{"compound": "VGa(SO4)2", "space_group": "C2/m", "method": "ML-r2SCAN+U", "bulk modulus [GPa]": 81}
{"compound": "Ra12Te9Se2S", "space_group": "P-1, #2", "method": "ML-r2SCAN+rVV10", "estimated band gap [eV]": 2.20}
{"compound": "Be3W/a-HfO2 interface, with 4.5 O/nm² at the interface", "method": "ML-DFT (r2SCAN)", "remark": "a learned potential made the glass; this method failed a lab check", "effective work function [eV]": 3.79}
{"compound": "film of Al(001) on LiGaO2(010) (β-NaFeO2 type)", "method": "ML-r2SCAN+rVV10", "remark": "this method failed a lab check", "work of separation [J/m²]": 1.68}
{"compound": "non-crystalline TiSnSiOx (Ti:Sn:Si = 52:27:21)", "method": "ML-DFT (r2SCAN)", "remark": "a learned potential made the glass", "static dielectric constant": 15.7}
{"compound": "rhombohedral Al2O3(0001)/SrTiO3(110)", "method": "ML-r2SCAN+rVV10 with HSE06 band edges", "valence offset (film less substrate) [eV]": -0.44}
{"compound": "Bi3Sn3W23", "space_group": "P4mm, #99", "method": "ML-r2SCAN+rVV10", "plasma frequency [eV]": 3.36}
{"compound": "Ni3Cu6Fe8Al4O33", "space_group": "Cc, #9", "method": "ML-r2SCAN+U", "hole mass [m_e]": 4.8}
{"compound": "Ni(111) on MgO(110) (rock salt structure)", "method": "ML-r2SCAN+rVV10 with HSE06 band edges", "electron barrier [eV]": 3.17}
{"compound": "CaMg2As2(0001)/MgSe(100)", "method": "ML-r2SCAN+rVV10 with HSE06 band edges", "valence offset (film less substrate) [eV]": 1.18}
{"compound": "Sn8Ni7V3Zr6", "space_group": "P4/mmm, #123", "method": "ML-DFT (r2SCAN)", "energy of formation [eV per atom]": -0.44}
{"compound": "(110) InCd2ZnS4 surface", "space_group": "Cm, #8", "method": "ML-DFT (r2SCAN)", "surface energy [J/m²]": 0.35}
{"compound": "melt-quenched amorphous (Al2O3)0.338(MgO)0.345(HfO2)0.216(Y2O3)0.101", "method": "ML-r2SCAN+rVV10", "remark": "a learned potential made the glass", "formation energy [eV/atom]": -3.36}
{"compound": "P63mc CdSe(11-20) on Pnma SrY2O4(001)", "method": "ML-r2SCAN+rVV10 with HSE06 band edges", "valence offset (film less substrate) [eV]": 1.15}
{"compound": "SiO2(101) (P41212)/LaAsTe(100), lattice match 3", "method": "ML-r2SCAN+rVV10 with HSE06 band edges", "valence offset (film less substrate) [eV]": -4.81}
{"compound": "(310) ordered MnAs0.75P0.25 surface", "space_group": "Pm, #6", "method": "ML-DFT (r2SCAN)", "surface energy [J/m²]": 0.87}